Surrogate-model predictions

Crystal & Theory & Remark & Separation work [J/m^2] \\
\hline
Fd-3m NdPt2(100) on P63mc ZnO(10-10) & surrogate r²SCAN+rVV10 & this method failed a lab check: work of separation & 2.4 \\
film of magnesium silicide (110) on rhombohedral barium titanate (11$\bar{2}$0) & surrogate r²SCAN+rVV10 & - & 1.4 \\
film of titanium disilicide (021) (Cmcm) on indium monoselenide (0001) (P$\bar{6}$m2) & surrogate r²SCAN+rVV10 & this method failed a lab check: work of separation & 0.3 \\
film of Ti$_{2}$AlN(0001) on SnF$_{3}$(111) & surrogate r²SCAN+rVV10 & this method failed a lab check: work of separation & 2.9 \\